Machine-learning estimates for possibly hypothetical materials (not calculations)

With ML-r2SCAN meta-GGA, we obtain for Ba$_{3}$Sn$_{4}$Te$_{2}$P$_{6}$ (P$\bar{1}$, #2) a total (electronic + ionic) dielectric constant of 18.1.
Calculations on a Ru$_{3}$Ta/amorphous ZrO$_{2}$ gate stack with ML-r2SCAN meta-GGA (remark: a learned potential made the glass; this method failed a lab check) yield a Φ$_{m}$,eff of 4.28 eV.
Calculations on a crystalline HfTaC$_{2}$/amorphous HfO$_{2}$ gate stack, interfacial oxygen 2 nm⁻² with ML-r2SCAN meta-GGA (remark: a learned potential made the glass; this method failed a lab check) yield a Φ$_{m}$,eff of 4.90 eV.
With ML-HSE06 hybrid DFT, we obtain for Cs$_{5}$InCl$_{6}$ (C2/m, #12) an estimated band-gap energy of 4.84 eV.
Calculations on Ce$_{3}$Pd$_{20}$Si$_{6}$ (P3$_{1}$21, #152) with ML-r2SCAN meta-GGA yield a shear elastic modulus of 41.3 GPa.
With ML-HSE06 hybrid DFT, we obtain for MgCdO$_{2}$ (P4/m, #83) (remark: without LO-TO splitting) an ω$_{max}$(Γ) of 612 cm^-1.
With ML-r2SCAN meta-GGA, we obtain for the (0001) surface of K2SrS2 (P-3m1) an E$_{vac}$ − E$_{VBM}$ of 2.40 eV.
With ML-r2SCAN+rVV10, we obtain for an AlInN$_{2}$(010) [wurtzite (10-10)]/Be$_{2}$C(111) junction (remark: this method failed a lab check) a work of separation (WoS) of 1.45 J/m2.
Calculations on Al and Ru on each other's sites in Al4RuSe8 (C2/m) (charge: 0) with ML-r2SCAN meta-GGA yield a formation energy of a close antisite pair of 0.66 eV.
Calculations on MgZrNi2 (C2) with ML-r2SCAN meta-GGA yield a bulk modulus B$_{0}$ of 118 GPa.
Calculations on TiPTe (P2$_{1}$/c, #14) with ML-r2SCAN meta-GGA yield a shear elastic modulus of 59 GPa.
With ML-r2SCAN with HSE06 band edges, we obtain for Mg on Zn's site in ZnSe (P63mc) (in the growth that favours it most) (remark: further charges may be stable) an energy of defect formation with the Fermi level at the gap centre of 0.10 eV.